Product: BCo3Dy [Pm-3m]
ML-estimated cell parameter a: 3.769 Å
Product: GaP0.94As0.06 [F-43m]
ML-estimated cell parameter a: 6.72 Å
Product: NaSrTeF [P4/nmm]
ML-estimated cell parameter a: 4.562 Å
Product: Hf4.42Fe0.58P [P4/mcc]
ML-estimated cell parameter a: 7.35 Å